Neither calculated nor measured, every value below is a machine-learned model's estimate of what the named method would find. Some random noise has been added.

Going by surrogate hybrid DFT (HSE06), the E_b (energy cost of separating the pair) for neutral pair from neutral constituents for interstitial Ti neighboring Te-site Sb in cubic zinc telluride should be about 2.7 eV.
Turning to a defect pair of a chlorine interstitial defect and a germanium-on-magnesium substitution in magnesia (MgO), the surrogate hybrid DFT (HSE06) binding energy of the complex (positive = bound) for neutral defects amounts to about 4.2 eV.
The short answer is that the surrogate hybrid DFT (HSE06) binding energy (positive if they attract) (between neutral defects) for the Nb interstitial complexed with Y substituting for Ga in zinc-blende gallium(III) arsenide is 0.6 eV.
Evaluating the pair binding energy (neutral pair from neutral constituents, energy released on pairing) for La on Sr's site next to interstitial Sc in tetragonal SrTiO3 (I4/mcm) with surrogate hybrid DFT (HSE06) gives about 0.7 eV.
In the case of a defect pair in monolayer WSe2 with the P-on-Se substitution next to an adsorbed W atom, the defect-pair binding energy (all species neutral, positive for attraction) from surrogate hybrid DFT (HSE06) is 0.9 eV.
